ML estimates for real and hypothetical materials

We ran ML-r2SCAN+rVV10 on Y3InS [Cmcm, #63] and found that its elastic constant (C33) is 132 GPa.

We ran ML-r2SCAN+U on Zn3NiO4 [Cmmm, #65] and found that its elastic constant (C33) is 309 GPa.

When Dy2Au2Sc [P4/mbm, #127] is calculated with ML-DFT (r2SCAN), the elastic constant (C33) is 102 GPa.

We ran ML-DFT (r2SCAN) on LuSr4B4 [P42/nmc, #137] and found that its elastic constant (C33) is 68 GPa.

We ran ML-DFT (r2SCAN) on La6Sn16B7Ir15 [P312, #149] and found that its elastic constant (C33) is 237 GPa.

We ran ML-DFT (r2SCAN) on RbCaP3O9 [P-6c2, #188] and found that its elastic constant (C33) is 87 GPa.

When Hf3AuC [Cmcm, #63] is calculated with ML-DFT (r2SCAN), the elastic constant (C33) is 312 GPa.

We ran ML-DFT (r2SCAN) on BaIrRhGa [R3m] and found that its elastic constant (C33) is 121 GPa.

We ran ML-DFT (r2SCAN) on Ba3Ti4Zn2 [C2/m] and found that its elastic constant (C33) is 47 GPa.

We ran ML-DFT (r2SCAN) on Sc3Cu4Au [P4/mmm] and found that its elastic constant (C33) is 153 GPa.

We ran ML-r2SCAN+U and HSE06 on Ba3Sb4O6F6 [R3, #146] and found that its elastic constant (C33) is 60 GPa.

We ran ML-DFT (r2SCAN) on ZrIrCu2 [I4/mmm, #139] and found that its elastic constant (C33) is 254 GPa.